ML estimates for known or invented materials:

We ran ML-r2SCAN on hexagonal CaLa7Cu2 (No. 190) and found that its stiffness coefficient c13 is 17 GPa.

We ran ML-r2SCAN on orthorhombic Ta5Fe5Si6 (No. 38) and found that its stiffness coefficient c13 is 114 GPa.

We ran ML-r2SCAN on tetragonal Ba3Li2O6 (No. 139) and found that its stiffness coefficient c13 is 43 GPa.

When Pd2PtGa (Cmc21) is calculated with ML-r2SCAN, the stiffness coefficient c13 is 151 GPa.

When Mg5AuSn4 (P4/mmm) is calculated with ML-r2SCAN, the stiffness coefficient c13 is 44 GPa.

When tetragonal MoZr2VO (No. 123) is calculated with ML-r2SCAN, the stiffness coefficient c13 is 116 GPa.

We ran ML-r2SCAN+rVV10 on Ba8Np3AgO2 (Pm) and found that its stiffness coefficient c13 is 13 GPa.

When monoclinic Y2Ag3Si2 (No. 12) is calculated with ML-r2SCAN, the stiffness coefficient c13 is 62 GPa.

We ran ML-r2SCAN on monoclinic Gd2MoO5 (No. 10) and found that its stiffness coefficient c13 is 113 GPa.

We ran ML-r2SCAN on La2Y2Pt3 (R-3m) and found that its stiffness coefficient c13 is 54 GPa.

When tetragonal Pt4MgCu (No. 123) is calculated with ML-r2SCAN, the stiffness coefficient c13 is 167 GPa.

When tetragonal LaMgAuSi2 (No. 119) is calculated with ML-r2SCAN, the stiffness coefficient c13 is 64 GPa.

We ran ML-r2SCAN on Rh3Zn2Ge2 (R-3m) and found that its stiffness coefficient c13 is 118 GPa.

We ran ML-r2SCAN on monoclinic CoTe2Pd5O2 (No. 12) and found that its stiffness coefficient c13 is 82 GPa.

We ran ML-r2SCAN on CeZr7Co2P4N2 (Pmm2) and found that its stiffness coefficient c13 is 96 GPa.

We ran ML-r2SCAN on orthorhombic Mn3Al2B2 (No. 65) and found that its stiffness coefficient c13 is 66 GPa.